Estimated by a model fitted to DFT

{"compound": "bixbyite scandium sesquioxide", "system": "Br_{i} diffusion, 1- charge state", "method": "ML-r2SCAN", "migration barrier [eV]": 1.66}
{"compound": "zincblende cadmium(II) telluride", "system": "defect pair of a fluorine dopant on a tellurium site and a silver dopant on a cadmium site", "method": "ML-estimated HSE06", "E_bind for (Ag_{Cd}–F_{Te})[0] from Ag_{Cd}[−] + F_{Te}[+] (energy released on pairing) [eV]": 0.62}
{"compound": "m-hafnium(IV) oxide", "system": "defect pair of nitrogen at an interstitial site and a beryllium dopant on a hafnium site", "method": "ML-predicted HSE06", "E_bind for neutral pair from neutral constituents (energy released on pairing) [eV]": 4.81}
{"compound": "bixbyite In2O3", "space_group": "Ia-3", "system": "interstitial Li next to interstitial Mn", "method": "ML-predicted HSE06", "E_bind for (Li_{i}–Mn_{i})[2+] from Li_{i}[+] + Mn_{i}[+] (energy released on pairing) [eV]": -0.12}
{"compound": "β-gallium sesquioxide", "system": "defect pair of a niobium dopant on a gallium site and a germanium dopant on a gallium site", "method": "ML-HSE06", "E_bind for (Ge_{Ga}–Nb_{Ga})[3+] from Ge_{Ga}[+] + Nb_{Ga}[2+] (energy released on pairing) [eV]": -0.61}
{"compound": "wurtzite aluminium nitride", "system": "defect pair of a strontium dopant on an aluminum site and a magnesium dopant on an aluminum site", "method": "estimated HSE06", "E_bind for (Mg_{Al}–Sr_{Al})[+] from Mg_{Al}[0] + Sr_{Al}[+] (energy released on pairing) [eV]": 0.68}
{"compound": "beta-trisilicon tetranitride", "system": "defect pair of a sulfur dopant on a nitrogen site and a phosphorus dopant on a nitrogen site", "method": "estimated HSE06", "remark": "shallow levels aren't counted", "E_CBM - E(+/−) [eV]": 1.47}
{"compound": "3C-carborundum", "space_group": "F-43m", "system": "defect pair of a nitrogen dopant on a carbon site and a bismuth dopant on a carbon site", "method": "estimated HSE06", "E_bind for (Bi_{C}–N_{C})[0] from Bi_{C}[0] + N_{C}[+] + e⁻ (energy released on pairing) [eV]": 0.44}